ML estimates for real and hypothetical materials (not simulated directly).

[ML-r2SCAN+rVV10] K₄NaCuO₂S (space group P4/mmm): Tr(κL)/3 of the isotopically pure material at 300 K (BTE, r2SCAN functional) = 1.60 W m-1 K-1
[ML-r2SCAN] Sr₁₂In₇AsP₁₄ (space group I4/m) (remark: without LO-TO splitting): highest phonon wavenumber at q = 0 (without LO–TO splitting) = 322 1/cm
[ML-r2SCAN] Zr₃₃Cr₇Bi₁₅(101) slab (space group P2/m): work function Φ = 3.73 eV
[ML-r2SCAN] Fe₇SnN₂ (space group P4/mmm), neutral N vacancy (V_N), in the nitrogen-rich limit: defect formation enthalpy ΔHf = 0.65 eV